| formula | space group | method | remark | predicted hydrostatic deformation potential of the gap (dE_g/dlnV) [eV] |
|---|---|---|---|---|
| Rb2Ge3S4 | Fmmm | ML-r2SCAN+rVV10 | - | 1.19 |
| CaRuF6 | P-31c | ML-r2SCAN | - | -0.02 |
| Mg2O(CrO4) | C2/m | ML-r2SCAN | - | 1.77 |
| BiMgScO6 | P-1 | ML-r2SCAN | - | -2.66 |
| Zn2SnSiAs4 | I-4 | ML-r2SCAN | - | -6.05 |
| barite-type SrBeF4 | - | ML-r2SCAN+rVV10 | - | -5.75 |
| C12H24Br2FeN24S6 | P-1 | ML-r2SCAN+rVV10 | - | 0.15 |
| ordered RaMn2As1.5P0.5 | Cc | ML-r2SCAN | - | 1.94 |
| Si7H11NO4Se | P-1 | ML-r2SCAN+rVV10 | - | 1.63 |
| Cs2Ba3Ca3CrO10 | Cmcm | ML-r2SCAN | - | 1.08 |
| Cd2PmCu2GaO7 | Ima2 | ML-r2SCAN | 4f levels left out | -0.15 |
| Zn2MoO6 | P4_2/mnm | ML-r2SCAN+U | - | 1.13 |